Estimated by a model fitted to DFT

Task: estimate the estimated r²SCAN+rVV10 result for a film of hexagonal Be(0001) on hexagonal TaSi$_2$(0001).
Answer: work of interfacial separation 3.11 J/m²

Task: estimate the estimated r²SCAN+rVV10 result for a film of hexagonal C(0001) on hexagonal close-packed Os(10-11).
Answer: work of interfacial separation 0.64 J/m²

Task: estimate the estimated r²SCAN+rVV10 result for a film of tetragonal Hf$_3$Si$_2$(110) on M'-type GdTaO$_4$(010) (remark: this method failed a lab check: work of separation).
Answer: work of interfacial separation 2.18 J/m²

Task: estimate the estimated r²SCAN+rVV10 result for a film of CuAu(101) on V-terminated VB$_2$(0001) (aluminium diboride type) (remark: this method has passed no lab check, and failed one on pairs that react).
Answer: work of separation (WoS) 4.05 J/m²

Q: What does estimated r²SCAN+rVV10 give for a film of B2 NdHg(100) on cubic HfB$_{12}$(100)?
A: The work of interfacial separation is 3.91 J/m².

Q: What does estimated r²SCAN+rVV10 give for a film of Ba(110) on InTaO$_4$(010) (wolframite type) (remark: this method failed a lab check: a work of adhesion's change between two substrates)?
A: The work of separation (WoS) is 2.25 J/m².

Task: estimate the estimated r²SCAN+rVV10 result for a film of Au(111) on TaN-terminated Ta$_2$N(11−21) (ε-Fe2N type) (remark: this method has passed no lab check, and failed one on pairs that react).
Answer: work of separation (WoS) 3.12 J/m²

Q: What does estimated r²SCAN+rVV10 give for a film of orthorhombic LaRh(010) on hexagonal Cr$_2$AlC(0001)?
A: The work of interfacial separation is 2.8 J/m².